{"compound": "LaNaO", "space_group": "P4/nmm", "method": "ML-r2SCAN", "bulk modulus [GPa]": 27.9}
{"compound": "V₂Hg₅Bi₃Au₂N₃", "space_group": "P4mm", "method": "ML-r2SCAN+rVV10", "bulk modulus [GPa]": 65}